Calculated results with some random noise added

compound & space group & case & functional & remark & result \\
\hline
α-quartz SiO2 & - & 1NN complex of the Zr_Si substitutional defect with N occupying one O site & approximate HSE06 & - & transition level above valence band (0/-1) 4.13 eV \\
4H-SiC & P63mc & P on Si's site next to interstitial C & approximate HSE06 & - & energy of the +3/+2 transition above the valence band top -0.14 eV \\
monoclinic ZrO2 & P21/c & carbon on the oxygen site beside an Al_Zr substitution & approximate HSE06 & the host may rearrange around Al_Zr–C_O(+5); Al_Zr–C_O(+5) may not be converged & energy of the +5/+3 transition above the valence band top 1.75 eV \\
diamond (C) & - & first-neighbour pair formed by N at a site normally held by C and one Al atom in place of a host C atom & approximate HSE06 & - & transition level above valence band (0/-1) 4.88 eV \\
theta-Al2O3 & C2/m & vacant Al site & approximate HSE06 & - & transition level above valence band (0/-1) 1.53 eV \\
HfO2 & Pca21 & C-on-O substitution as a nearest neighbour of Ta occupying one Hf site & approximate HSE06 & some electrons of C_O–Ta_Hf(-5) may be the host's own; C_O–Ta_Hf(-5) may not be converged; some electrons of C_O–Ta_Hf(-7) may be the host's own; C_O–Ta_Hf(-7) may not be converged & -5/-7 level relative to the VBM 5.81 eV \\
hexagonal La2O3 & P-3m1 & germanium atom occupying a lanthanum site paired with substitutional nitrogen on the oxygen sublattice & approximate HSE06 & Ge_La–N_O(+8) may not be converged; Ge_La–N_O(+6) may not be converged & ε(+8/+6) − E_V 0.38 eV \\
rutile GeO2 & P42/mnm & Si_Ge-V_Ge pair & approximate HSE06 & the host may rearrange around Si_Ge–v_Ge(0); Si_Ge–v_Ge can rearrange into a lower defect & transition level above valence band (0/-2) 1.12 eV \\
zinc-blende GaP & - & Cd at a site normally held by Ga immediately neighbouring the Zn_Ga substitutional defect & approximate HSE06 & - & transition level above valence band (-1/-2) 0.29 eV \\
zinc-blende GaAs & F-43m & B on Ga's site next to a vacancy of Ga & approximate HSE06 & B_Ga–v_Ga can rearrange into a lower defect & ε(-1/-2) above the valence band maximum 0.59 eV \\
monoclinic Ga2O3 & - & Zn at a site normally held by Ga immediately neighbouring the Ti_Ga substitutional defect & approximate HSE06 & - & ε(+1/0) above the valence band maximum 0.97 eV \\
Hf0.5Zr0.5O2 in hafnia's polar orthorhombic form, with Hf and Zr in alternate (001) planes & - & Y-on-Hf substitution next to Ti at a site normally held by Hf & approximate HSE06 & the host may rearrange around Ti_Hf–Y_Hf(+1) & thermodynamic charge transition level (+1/0) from the valence band 0.53 eV \\
anatase TiO2 & - & first-neighbour pair formed by one F atom in place of a host O atom and a single Al atom replacing Ti & approximate HSE06 & - & +1/0 charge-state transition energy above the VBM 0.56 eV \\
hexagonal GaN & - & C_Ga substitutional defect paired with Ca at a site normally held by Ga at nearest-neighbour distance & approximate HSE06 & - & energy of the +1/0 transition above the valence band top 0.91 eV \\
rutile SnO2 & - & F on O's site next to N on O's site & approximate HSE06 & - & thermodynamic +1/0 level above the valence band 2.65 eV \\
c-Si & - & platinum replacing a silicon atom paired with an extra, interstitial oxygen atom & approximate HSE06 & - & +1/0 charge-state transition energy above the VBM 0.33 eV \\